Surrogate-model predictions.

ML-r2SCAN+rVV10 gives bilayer MgIn2Se4 (remark: this method failed a lab check) a work of separation of 0.256 J/m².

ML-r2SCAN predicts that the (311) face of cubic Pt (No. 225) has a surface energy of 1.89 J/m².

ML-RPBE predicts that the (110) face of orthorhombic V17FeAu2 (No. 67) has an adsorption energy of H by RPBE of -0.81 eV.

ML-r2SCAN gives Ti6Nb2ZnGa3 (Pbcm) a plasma frequency of 2.31 eV.

ML-r2SCAN+rVV10 predicts that non-crystalline Ta0.65Nb0.2La0.15O2.35 (remark: a learned potential made the glass) has a formation energy of -3.12 eV/atom.

ML-r2SCAN+U gives SrMg14FeTe16 (Pmmm) (at 300 K) an isotopically pure lattice thermal conductivity of 1.63 W/(m K).

ML-r2SCAN predicts that amorphous Y2O3-Al2O3-SiO2 (molar ratio 37.8:30.3:31.9) (remark: a learned potential made the glass) has a formation energy of -3.41 eV/atom.

ML-r2SCAN with HSE06's shift gives non-crystalline Ge0.18Sb0.43Te0.22Se0.17 (remark: a learned potential made the glass; this method failed a lab check) a predicted Tauc gap of 0.42 eV.

ML-r2SCAN gives the (001) face of monoclinic Ca3SnSi2O9 (No. 14) a surface energy of 1.12 J/m².

ML-r2SCAN+rVV10 with HSE06 band edges predicts that the ML PtSe2/Os(10-10) interface (remark: this method failed a lab check) has an electron barrier of 1.30 eV.

ML-r2SCAN+rVV10 with HSE06 band edges predicts that the ML MoSSe (S side down)/VS2 interface (remark: this method failed a lab check) has an electron barrier of 1.11 eV.

an ML model of a dielectric-dependent hybrid with spin–orbit coupling predicts that β-Al1.25Ga0.75O3/β-Ga2O3 on β-AlIn0.25Ga0.75O3(−201) (remark: this method failed a lab check) has an electron barrier from the first layer into the second of -1.04 eV.

ML-r2SCAN predicts that LiSn4 (P-6m2) has a shear modulus of 14.2 GPa.

ML-r2SCAN gives hexagonal Y10Si3Sb3 (No. 189) a plasma frequency of 2.03 eV.

ML-r2SCAN predicts that rhombohedral Mg7Sn(BO3)6 (No. 148) (300 K) has an isotopically pure lattice thermal conductivity of 9.2 W/(m K).

ML-r2SCAN predicts that Au8Sb2Se (C2/m) has a predicted band gap of 0.00 eV.

ML-r2SCAN predicts that tetragonal NbPd4Mg3 (No. 123) has a plasma frequency of 5.19 eV.

ML-r2SCAN gives non-crystalline Si0.81Nb0.07Mg0.07B0.05O1.94 (remark: a learned potential made the glass) a static dielectric constant of 4.59.

an ML model of a learned potential predicts that non-crystalline lanthanum silicon oxynitride (Si/(La+Si) = 0.4, N/(N+O) = 0.12) has a density of 5.10 g/cm³.

ML-r2SCAN predicts that triclinic Na2Ca(ClO4)2·2H2O (No. 2) (300 K) has an isotopically pure lattice thermal conductivity of 1.33 W/(m K).

ML-r2SCAN with HSE06 band edges gives a N dopant on a Te site (NTe) in orthorhombic Cu2CdSiTe2S2 (No. 42) (in the growth environment that most promotes this defect) (remark: further charges may be stable) a formation energy with Fermi level in mid gap of 2.62 eV.

ML-HSE06 gives monoclinic Rb3Mn4PPtO12 (No. 15) a predicted band gap of 2.97 eV.

ML-PBEsol+U predicts that rhombohedral CdPtF6 (No. 148) (remark: without LO-TO splitting) has a highest zone-center phonon frequency of 606 cm⁻¹.

ML-r2SCAN+rVV10 gives ZnInGaTe2S2 (C2) a predicted band gap of 1.53 eV.